{"compound": "AsTi4N3", "space_group": "I-4m2, No. 119", "method": "ML-r2SCAN, quasi-harmonic to first order", "mean linear thermal expansion at 300 K by r2SCAN [10⁻⁶/K]": 7.6}
{"compound": "InSi3N5", "space_group": "P2_1, No. 4", "method": "ML-DFT-r2SCAN", "mean linear thermal expansion at 300 K [ppm/K]": 2.6}
{"compound": "ScNi6Si4", "space_group": "R-3m, No. 166", "method": "ML-r2SCAN, quasi-harmonic to first order", "mean linear thermal expansion at 300 K by r2SCAN [10⁻⁶/K]": 12.7}
{"compound": "HgS", "space_group": "F-43m", "method": "ML-r2SCAN, quasi-harmonic to first order", "mean linear thermal expansion at 300 K by r2SCAN [10⁻⁶/K]": 4.3}
{"compound": "Zr3As", "space_group": "P42/n", "method": "ML-r2SCAN, quasi-harmonic to first order", "mean linear thermal expansion at 300 K by r2SCAN [10⁻⁶/K]": 8.3}
{"compound": "IrPdSb6", "space_group": "C2/m, No. 12", "method": "ML-r2SCAN, quasi-harmonic to first order", "mean linear thermal expansion at 300 K by r2SCAN [10⁻⁶/K]": 8.3}
{"compound": "Be2Al6O11", "space_group": "P-1, No. 2", "method": "ML-r2SCAN, quasi-harmonic to first order", "mean linear thermal expansion at 300 K by r2SCAN [10⁻⁶/K]": 5.7}
{"compound": "Sc14Mn5Ge7Sb11", "space_group": "Cm", "method": "ML-r2SCAN, quasi-harmonic to first order", "mean linear thermal expansion at 300 K by r2SCAN [10⁻⁶/K]": 12.5}